Learned estimates of DFT results (not calculations).

compound & symmetry & system & method & k$_L$ (no isotope scattering) [W m-1 K-1] \\
\hline
CuO$_{10}$Ra$_6$Sn$_3$ & Pnma & at 300 K & ML-DFT (r2SCAN) & 1.24 \\